According to ML-r2SCAN+rVV10 with HSE06 band edges, cubic AgCl (100) on top of cubic TiCoSb (110), fit 3 has a valence offset (film less substrate) of -1.55 eV.